ML estimates

formula	symmetry	case	functional	remark	result
SrCa2SiSO7	P21	N on O's site, in the growth that favours it most	ML-r²SCAN with HSE06 band edges	further charges may be stable	defect formation enthalpy with the Fermi energy at midgap 1.97 eV
BeSiAs₂	I4̄2d	Sc(Be) center	ML-HSE06 hybrid DFT	further charges may be stable	(0/1−) CTL above the VBM 1.72 eV
LuAs3O6	P31c	(10-11) surface	ML-r2SCAN meta-GGA	-	surface formation energy 0.39 J m-2
Nb5Se4	I4/m	(310) surface	ML-r2SCAN meta-GGA	-	work function Φ 3.82 eV
Rb2ZnGeSe2S2	Pmn21	(010) surface	ML-r2SCAN meta-GGA	-	IP 3.93 eV
Gd₂CoGeO₆	Cmcm	-	ML-HSE06 hybrid DFT	-	estimated energy gap 4.09 eV
amorphous Si0.8Nb0.2O1.8N0.2 on SiGe	-	-	ML-r²SCAN with hybrid band edges	a learned potential made the glass; this method failed a lab check	electron injection barrier 1.79 eV
Sr₂RhZn	Pnma	-	ML-r2SCAN meta-GGA	-	plasma energy 2.66 eV
Mg4P6N12S	I-43m	interstitial H, in the growth that favours it most	ML-r²SCAN with HSE06 band edges	further charges may be stable	defect formation enthalpy with the Fermi energy at midgap 1.94 eV
BaLi₃Mg₂₀O₂₄	C2/m	-	ML-r2SCAN meta-GGA	-	heat of formation -2.77 eV/atom
VO(NO₃)₂	I4/mcm	-	ML-HSE06 hybrid DFT	-	low-frequency dielectric constant 5.83
amorphous Si68Mo17P15 oxide	-	-	ML-r²SCAN+rVV10	a learned potential made the glass	Young's modulus 57 GPa
Nb₂Mn₃In	P6₃/mmc	-	ML-GGA-PBEsol	-	heat of formation -0.01 eV/atom
Sr₂RuN₂	I4/mmm	-	ML-r2SCAN meta-GGA	-	G-modulus 39.0 GPa
BaSiSe2S	Pnma	(101) surface, from the bulk band edges	ML-HSE06 hybrid DFT	-	IP 5.74 eV
interface of KTaO₃ with La₀.₅Y₀.₅Ga₀.₂₅Sc₀.₇₅O₃, strained to SrTiO₃ (001)	-	-	an ML model of a dielectric-dependent hybrid+SOC	this method failed a lab check	conduction band offset of La₀.₅Y₀.₅Ga₀.₂₅Sc₀.₇₅O₃ with respect to KTaO₃ 2.94 eV
YRh₄In₂	Pnma	-	ML-GGA-PBEsol	-	electron-phonon resistivity at 300 K 53 μΩ·cm
CuNiCr₂O₈	P1̄	-	ML-r²SCAN+U	-	m_h* 5.2 m₀
a-ZrO₂/Cd₃Rh interface, interfacial oxygen 7 nm⁻²	-	-	ML-r2SCAN meta-GGA	a learned potential made the glass; this method failed a lab check	metal gate effective work function 5.14 eV
MgAl₄SiP₆	I2₁2₁2₁	-	ML-r2SCAN meta-GGA	-	G-modulus 46.5 GPa
a-Al₂O₃/NiSc interface, interfacial oxygen 4.5 nm⁻²	-	-	ML-r2SCAN meta-GGA	a learned potential made the glass; this method failed a lab check	metal gate effective work function 3.50 eV
Al0.0625Ga0.9375As0.125Sb0.875/Cd0.375Mg0.625S0.3125Se0.6875 on InP(001)	-	-	ML-HSE06+SOC	this method failed a lab check	valence band offset of Al₀.₀₆₂₅Ga₀.₉₃₇₅As₀.₁₂₅Sb₀.₈₇₅ with respect to Cd₀.₃₇₅Mg₀.₆₂₅S₀.₃₁₂₅Se₀.₆₈₇₅ 2.24 eV
amorphous Co79Nb21 oxide	-	-	ML-r²SCAN with HSE06's shift	a learned potential made the glass; this method failed a lab check	estimated Tauc optical gap 3.86 eV
film of monoclinic Ta₂O₅(100) on tetragonal PtS(110), lattice match 2	-	-	ML-r²SCAN+rVV10 with HSE06 band edges	-	valence band offset of Ta₂O₅ with respect to PtS -3.01 eV
Ni₅Ga₃ on 4H-SiC(0001̄)	-	-	ML-r²SCAN with HSE06 band edges	this method failed a lab check	Φ_Bn 1.20 eV
TiPdW	F-43m	(311) surface	ML-r²SCAN+rVV10	-	surface formation energy 2.55 J m-2
Cu₂CdSiTe₄	Pmn2₁	-	ML-r2SCAN meta-GGA	-	isotopically pure average lattice thermal conductivity at 300 K (r2SCAN, BTE) 4.0 W m⁻¹ K⁻¹
BeSe	I4̄	(211) slab	an ML model of the study of adsorption in HSE06+D4 (starting from r²SCAN+rVV10's structures)	-	energy change on oxygen adsorption using the HSE06 hybrid functional with Grimme's D4 dispersion 0.98 eV
Pu₃Cu₂As₂F₂₆	Pnma	-	ML-r2SCAN meta-GGA	-	m_h* 29.1 m₀
LiIn₅Se₈	P4̄2m	Se(In) center	ML-r²SCAN+rVV10 with HSE06 band edges	further charges may be stable	(1+/0) CTL above the VBM 0.63 eV
Pb(001) on LaScO3(010) (orthorhombic perovskite structure)	-	-	ML-r²SCAN+rVV10 with HSE06 band edges	-	Φ_Bn 2.67 eV
CaZn₃F₈	Cm	-	ML-r2SCAN meta-GGA	-	low-frequency dielectric constant 7.6